1. hexagonal LiTb2Ti2Al3W5(20-21) surface in #189: ML-r²SCAN surface energy σ 1.9 J/m2
2. KPt2S3 in R-3m: ML-HSEsol ε_∞ 6.8